Estimated by a model fitted to DFT

[ML-predicted HSE06] wurtzite ZnO [P63mc], As on Zn's site next to S on O's site: binding energy when E_F lies at mid-gap = 0.13 eV
[estimated HSE06] germanium, C_Ge-Sb_Ge pair: binding energy of the pair in charge state 0 = 0.06 eV
[ML-HSE06] corundum (Al2O3), nearest-neighbour configuration of the Lu-on-Al substitution and an interstitial Mn atom: association energy for Lu_Al(0) + Mn_i(+1) → Lu_Al–Mn_i(+1) = 0.26 eV
[ML-predicted HSE06] monoclinic Ga2O3, Ga_i interstitial beside a Ge atom occupying a Ga site: binding energy (positive if they attract) (Ge_Ga(+1) + Ga_i(+1) → Ge_Ga–Ga_i(+2)) = -0.15 eV
[estimated HSE06] zinc-blende ZnSe [F-43m], complex of gallium replacing a selenium atom and an extra, interstitial carbon atom: charge-conserving binding energy for Ga_Se(0) + C_i(0) → Ga_Se–C_i(0) = 1.28 eV
[surrogate HSE06] monoclinic ZrO2, nearest-neighbour pair of N substituting for O and one Sb atom in place of a host Zr atom: equilibrium binding energy at the conduction band's bottom = -0.16 eV
[ML-estimated HSE06] diamond, interstitial Cr next to interstitial Na: association energy for Cr_i(+1) + Na_i(+1) → Cr_i–Na_i(+2) = -0.31 eV
[ML-HSE06] monoclinic HfO2, nearest-neighbour configuration of Sr occupying one Hf site and Be at a site normally held by Hf: charge-neutral pair binding energy = 2.13 eV